Properties predicted by machine learning for possibly hypothetical materials (not simulated directly)

compound, symmetry, case, theory, remark, result
Au alloyed with Hf (T = 600 K), -, -, ML-r²SCAN, -, free energy of segregation to grain boundaries -0.17 eV
LaAlxSc1−xO3 (x = 0.75)/LaAlxSc1−xO3 (x = 0.5) heterojunction grown on LaAlO3(001), -, -, an ML model of a dielectric-dependent hybrid + SOC, this method failed a lab check, electron barrier from the first layer into the second 0.43 eV
MnFeC2(11-1) slab, Cm, -, ML-r²SCAN, -, surface energy 1.66 J/m2
ZnSnO3 (zinc metastannate), R-3, Al_Sn center, ML-r2SCAN with HSE06 band edges, further charges may be stable, transition level above valence band (0/-1) 1.21 eV
Ba3SnNb4O15, Pc, -, ML-r²SCAN, -, bulk modulus 116 GPa
Ag2ZnTiTe4, I-42m, -, ML-r²SCAN, -, formation energy -0.38 eV/atom
P63/mmc WS2(0001) on F-43m CdTe(110), -, -, ML-r2SCAN+rVV10 with HSE06 band edges, -, valence offset (film less substrate) 0.01 eV
"ZrRu on Si(110), with segregated Sc", -, -, ML-r2SCAN with HSE06 band edges, this method failed a lab check, electron barrier 0.33 eV
monolayer WSi2N4 contacted by graphite, -, -, ML-r2SCAN+rVV10 with HSE06 band edges, this method failed a lab check, electron barrier 1.62 eV
LiMgIn3Bi4, P-42m, -, ML-r2SCAN+rVV10, -, shear modulus 16.6 GPa
Sr3Sn3Bi2F24, P-1, -, ML-r2SCAN and HSE06, -, static dielectric constant 10.1
FrGdBeF6, P21/m, -, ML-HSE06, -, estimated band gap 9.17 eV